# Properties predicted by machine learning for real and hypothetical materials

Calculations on C5H6ClNO5 [P-1] with ML-HSEsol yield an estimated band gap of 4.50 eV.
Calculations on Ti9Cd3CuPd6 [R-3m] with ML-r²SCAN yield a room-temperature resistivity of 81 μΩ-cm.